Surrogate-model predictions

1. P6/mmm CoSn(0001) on P63/mmc Cr2AlC(0001): ML-estimated r2SCAN+rVV10 work of separation 5 J/m²
2. Li(110) on W-ended W2B(001) (CuAl2 structure): ML-estimated r2SCAN+rVV10 (remark: this method has passed no lab check, and failed one on pairs that react) work of separation 2.5 J/m²
3. P63/mmc Mo2GaC(0001) on P42/mnm IrO2(110): ML-estimated r2SCAN+rVV10 work of separation 4.3 J/m²
4. cubic Si (111) on a rhombohedral KNdTe2 (0001) substrate: ML-estimated r2SCAN+rVV10 work of separation 0.4 J/m²
5. In (101)/CuAl2-structured Mo2B (101): ML-estimated r2SCAN+rVV10 (remark: this method has passed no lab check, and failed one on pairs that react) work of separation 2.7 J/m²
6. bcc W (111) on a tetragonal Hf3Si2 (111) substrate: ML-estimated r2SCAN+rVV10 work of separation 4.6 J/m²
7. zircon-type CaCrO4 (100) on a trigonal MgI2 (0001) substrate: ML-estimated r2SCAN+rVV10 work of separation 0.2 J/m²
8. Td-WTe2 (001) on a hexagonal Ti2InN (10-10) substrate: ML-estimated r2SCAN+rVV10 work of separation 0.7 J/m²
9. P4/mmm TiAlN2(001) [rock salt (100)] on Pa-3 RuSe2(100): ML-estimated r2SCAN+rVV10 (remark: this method failed a lab check: work of separation) work of separation 1.9 J/m²
10. cubic LaPb3 (100) on a rhombohedral PtTe (0001) substrate: ML-estimated r2SCAN+rVV10 work of separation 1.3 J/m²
11. C15 NdMg2 (100) on an orthorhombic PtSi (100) substrate: ML-estimated r2SCAN+rVV10 work of separation 3.1 J/m²
12. CuPd(110) on Na2O(110) (antifluorite structure): ML-estimated r2SCAN+rVV10 (remark: this method failed a lab check: a work of adhesion's change between two substrates) work of separation 1.4 J/m²
13. R-3m MgAl2Se4(0001) on P63mc CdBr2(0001): ML-estimated r2SCAN+rVV10 work of separation 0.2 J/m²
14. Fddd Sc2Se3(001) on F-43m SiGe(110): ML-estimated r2SCAN+rVV10 work of separation 1.3 J/m²
15. Pn-3m SiC2N4(100) on Pm-3m Ca3PN(100): ML-estimated r2SCAN+rVV10 work of separation 1.1 J/m²
16. cubic ZrC (100) on an orthorhombic Fe3Al2Si4 (021) substrate: ML-estimated r2SCAN+rVV10 work of separation 2.6 J/m²